A fitted model's guesses for real and hypothetical materials (not calculations):

Na₂Ni(NH₃)₂(NH₂)₄ in I4/m by ML-r²SCAN+rVV10 shifted to the HSE06 gap → n_o(589 nm) 1.65
CdAgInF₆ in P4₂nm by ML-r²SCAN shifted to the HSE06 gap → n_o(589 nm) 1.53
Rb₃BaP₃PtO₁₂ in R3̄ by ML-r²SCAN shifted to the HSE06 gap → n_o(589 nm) 1.73
Rb4UO5 in I4/m by ML-r²SCAN shifted to the HSE06 gap → n_o(589 nm) 1.81
RaAgTeF in P4/nmm by ML-r²SCAN shifted to the HSE06 gap → n_o(589 nm) 2.65
PMoO₅ in P4/n by ML-r²SCAN+U+rVV10 shifted to the HSE06 gap → n_o(589 nm) 2.11
K2BiSO4F3 in R3 by ML-r²SCAN shifted to the HSE06 gap → n_o(589 nm) 1.66
TlBiO2 in R-3m by ML-r²SCAN+rVV10 shifted to the HSE06 gap → n_o(589 nm) 2.86
CsMnAtO₆ in P312 by ML-r²SCAN shifted to the HSE06 gap → n_o(589 nm) 2.28
Y₄Mn₄BP₃O₂₃ in P312 by ML-r²SCAN+U shifted to the HSE06 gap → n_o(589 nm) 2.02
K2Pb(WO4)2 in R-3m by ML-r²SCAN shifted to the HSE06 gap with spin–orbit coupling → n_o(589 nm) 1.97
Rb₂CdSiSe₄ in I4̄2m by ML-r²SCAN+rVV10 shifted to the HSE06 gap → n_o(589 nm) 2.27
Cs₂ReI₂Cl₄ in I4/mmm by ML-r²SCAN+rVV10 shifted to the HSE06 gap → n_o(589 nm) 2.02
Cs₂AgCdF₆ in I4/mmm by ML-r²SCAN shifted to the HSE06 gap → n_o(589 nm) 1.90
KCsZn₂Sb₂ in P4mm by ML-r²SCAN+rVV10 shifted to the HSE06 gap → n_o(589 nm) 3.91
Cs₂RbPuIBr₉ in I4/mmm by ML-r²SCAN+rVV10 shifted to the HSE06 gap → n_o(589 nm) 1.73
Mg3Ni4O8 in R-3m by ML-r²SCAN+U shifted to the HSE06 gap → n_o(589 nm) 2.48
MnF4 in I4/mmm by ML-r²SCAN+rVV10 shifted to the HSE06 gap → n_o(589 nm) 1.83
Sr2In2S5 in P-3m1 by ML-r²SCAN shifted to the HSE06 gap with spin–orbit coupling → n_o(589 nm) 2.38
Cs2HfBr2Cl4 in I4/mmm by ML-r²SCAN+rVV10 shifted to the HSE06 gap → n_o(589 nm) 1.83
terbium orthoniobate in I4₁/amd by ML-r²SCAN shifted to the HSE06 gap → n_o(589 nm) 1.96
GdAsSe₃ in R3m by ML-r²SCAN+rVV10 shifted to the HSE06 gap → n_o(589 nm) 4.47
SrHInF₆ in P4₂nm by ML-r²SCAN shifted to the HSE06 gap → n_o(589 nm) 1.41
Rb₃AgMo₂S₈ in P3̄m1 by ML-r²SCAN shifted to the HSE06 gap → n_o(589 nm) 2.81
copper manganese tin sulfide in I4̄2m by ML-r²SCAN shifted to the HSE06 gap → n_o(589 nm) 3.09
CsCrTeS6 in P312 by ML-r²SCAN shifted to the HSE06 gap → n_o(589 nm) 2.91
Zn₁₁(CN₂)₂N₆ in P4₂/mnm by ML-r²SCAN shifted to the HSE06 gap → n_o(589 nm) 2.49
Ca₃UN₄ in I4/mmm by ML-r²SCAN shifted to the HSE06 gap → n_o(589 nm) 2.61
NaAg₄F₅ in I4/mmm by ML-r²SCAN+rVV10 shifted to the HSE06 gap → n_o(589 nm) 1.94
MgCdVF₆ in P4₂nm by ML-r²SCAN+U shifted to the HSE06 gap → n_o(589 nm) 1.52
BaSiWO₆ in P3̄1c by ML-r²SCAN shifted to the HSE06 gap → n_o(589 nm) 2.02
Au₄PbP₁₀ in R3m by ML-r²SCAN shifted to the HSE06 gap → n_o(589 nm) 4.79